Sr3AsP (#14) was studied in ML-HSE06, where its electronic polarisability equals 26.0 Å³ per formula unit. CuHg3GeTe3S12N (#2) was studied in ML-r2SCAN, where its electronic polarisability equals 76 Å³ per formula unit. VAlO4 (#148) was studied in ML-r2SCAN, where its electronic polarisability equals 9.5 Å³ per formula unit. Within ML-r2SCAN, Hg3In2O6 (R3) is found to have an electronic polarisability of 23.4 Å³ per formula unit.